Machine-learned estimates follow: all values approximate what the named method would give, and none is a calculation or measurement. Some random noise has been added.

The best-site segregation energy (interface minus semiconductor interior) that estimated r2SCAN assigns to the Hf_i defect in the interfacial region of NiZn/Si(001) (remark: an idealized interface) is -3.3 eV.
Within the estimated r2SCAN approximation, the segregation energy per atom (most stable interface position minus a position inside the semiconductor) for a single Mg atom replacing Si at the buried interface of amorphous SrO-covered SiGe(001) (remark: an idealized interface; a learned potential made the glass) takes the value about -0.80 eV.
The estimated r2SCAN data give the segregation energy per dopant atom for an interface between YGe and Si(001) containing an extra N atom between lattice sites (remark: an idealized interface) as -2.4 eV.
Estimated r2SCAN segregation energy (energy change on moving the dopant from inside the semiconductor to its most stable interface site) for an interstitial S atom at the interface that Si(001) forms with amorphous Y0.8Sr0.2O1.4 (remark: an idealized interface; a learned potential made the glass): about -1.95 eV.
